Formula, Space group, Case, Method, E_vac − E_VBM [eV]
BaIn2As2O7 (10-10) surface, P31c, -, ML-r2SCAN+U, 5.65
Ba3Be8P4N14, I4/mcm, (001) surface, ML-r²SCAN, 2.03
YAg2ScSe4, P2/m, (212) surface, ML-r²SCAN, 5.35
ReClF3 (010) surface, Cmc2_1, -, ML-r2SCAN+rVV10, 7.16
ordered Ba0.75Ca0.25Mg2As2O8 (2-1-11) surface, P-3, -, ML-r²SCAN, 6.80
Ca2SnTe3 (20-1) surface, C2/c, -, ML-r2SCAN+rVV10, 4.60
B3 ZnO (110) surface, -, -, ML-r²SCAN, 6.02
FeAl2S4 (0001) surface, P-3m1, -, ML-r2SCAN+rVV10, 4.30
SrYAuSe3 (010) surface, Cmcm, -, ML-r2SCAN+rVV10, 3.28
Sr3ScAlN4 (100) surface, Pnna, -, ML-PBEsol, 2.16
Sc3In5O12, R-3, (0001) surface, ML-PBEsol, 6.20
FeTaO4, P2/c, (101) surface, ML-r²SCAN, 6.73